Estimates, from a fitted model

Each compound, then its ML-estimated bulk modulus B [gigapascals]
LaGaSb₂: 65
Sm0.36Sc0.64PO4: 132
Mg₃As₁.₉₅P₀.₀₅: 54
Zr₂NC: 240
F: 4.01
Ni₂Sb₅PO₁₆: 169
Rb₃C₅SN₇: 14.6
ZrP₂S₇ (space group Pa-3): 19.8
Cs4P3: 14.6
YbTeF: 58
SrAgF₃: 63
Al₂GeAu₂: 111
PrSiTe: 60
CeSb₁₂Rh₄ (space group Im-3): 94
Gd₆GePt₂: 62
Al₃₄PtO₄: 92
GdCoO₃ (space group Pnma): 181
Zr₀.₉Ba₀.₁O₂: 167
Mn3Si2H6O10: 72
ErZr₂S (space group P6₃/mmc): 98
HgTeO₄: 113
CuAsRh (space group P-62m): 147
Li₂Zn₀.₉Cu₀.₁SiO₄: 94
ordered Al₀.₅In₀.₅As: 68